Estimated by a model fitted to DFT

[ML-estimated r2SCAN+rVV10] Sr(111) on C(111) (diamond structure) (remark: this method failed its lab check): work of separation = 1.4 J/m²
[ML-estimated r2SCAN+rVV10] Pm-3m Pd3Sn(111) on Pm-3n Mo3Ga(100): work of separation = 3.6 J/m²
[ML-estimated r2SCAN+rVV10] Pm-3m NbO(100)/Ima2 Ba2In2O5(100) junction (remark: this method failed a lab check: work of separation): work of separation = 3 J/m²
[ML-estimated r2SCAN+rVV10] I4/mmm HfH2(101) on Pnnm RuP2(010) (remark: this method failed a lab check: work of separation): work of separation = 2.6 J/m²